Neural-network predictions for known or invented materials:

1. HfBiFeCu (F-43m): ML-DFT (r2SCAN) estimated E<sub>gap</sub> 0.00 eV
2. a-Ge<sub>30</sub>Sb<sub>13</sub>Te<sub>39</sub>Se<sub>18</sub>: an ML model of a learned potential density (d) 5.30 g/cc
3. Ag alloyed with Ba (T = 500 K): ML-DFT (r2SCAN) grain boundary segregation free energy -1.41 eV
4. SrNbO<sub>3</sub>(100) (Pm-3m): ML-RPBE E<sub>ads</sub>(H) from RPBE -0.31 eV